Estimated by a model fitted to DFT

A single F interstitial in the first coordination shell of an extra Cl atom between lattice sites in silicon was studied in ML-predicted HSE06, where its equilibrium binding energy at the conduction band's bottom equals 1.26 eV.
The V_W defect directly beside Mg occupying one W site in tungstenite (WS2) (P63/mmc) was studied in surrogate HSE06, where its charge-neutral pair binding energy equals 2.05 eV.